These calculated values have been blurred a little, so none is exact

[approximate r²SCAN] fcc nickel, nickel-vacancy-assisted migration of nickel-site rhenium: three-dimensional migration energy = 1.79 eV